Neither calculated nor measured, every value below is a machine-learned model's estimate of what the named method would find. Some random noise has been added.

Within ML-predicted r2SCAN+rVV10, the relaxed adhesion energy (work per area to split the interface, minimized over which surface keeps the impurity) for the Sb(0001)/NiSi(011) (MnP structure) stack with H at an areal density of 6.0 nm^-2 between the layers (remark: this method has passed no lab check, and failed one on pairs that react) comes to 0.5 J/m².
For a system consisting of interstitial Ru and an extra Cr atom between lattice sites side by side in SiGe (F-43m) (remark: all defects neutral), the ML-predicted HSE06 pair binding energy is 0.64 eV.
As for the Ta interstitial and the Au interstitial in adjacent positions in the SnO (P4/nmm) lattice, the pair stabilization energy (energy saved by combining two neutral defects into a neutral complex) with ML-predicted HSE06 comes out at 0.61 eV.
Next is vanadium at an interstitial site placed at the WB2-on-Si(111) interface (remark: an idealized interface), where ML-predicted r2SCAN puts the segregation energy at about -3.0 eV.
The ML-predicted r2SCAN value of the segregation energy (dopant energy at the best interface site minus that inside the semiconductor) for the S_i defect at the Si(111) face beneath a layer of Cd (remark: an idealized interface) is -3.3 eV.
The ML-predicted r2SCAN number for the bulk-to-interface transfer energy (dopant energy at the best interface site minus that in the semiconductor) of a single Na interstitial at the junction of Lu (hcp) and Si(001) (remark: an idealized interface) is about -1.2 eV.
With ML-predicted r2SCAN, the minimum segregation energy (interface minus semiconductor interior, at the most favourable site) for Mg occupying one Si site at an interface site in the NbAu2 (relaxed from COD 1510446)/Si(001) stack (remark: an idealized interface) is about -2.9 eV.
As for H at an interstitial site at an interface site in the ScGe/SiGe(110) stack (remark: an idealized interface), the segregation energy (energy change on moving the dopant from inside the semiconductor to its most stable interface site) with ML-predicted r2SCAN comes out at about -1.63 eV.
For reference, the ML-predicted HSE06 incremental binding energy (separate cluster and interstitial minus the combined complex, all neutral) for the Fe interstitial held at a vacancy with three B on neighbouring lattice sites in silicon is 2.8 eV.
